Surrogate-model predictions

At the ML-estimated r2SCAN+rVV10 level, monoclinic Cu2SiSe3(010) covered by cubic nickel(111) (remark: this method failed a lab check: work of separation) shows a work of separation of 2.21 J/m².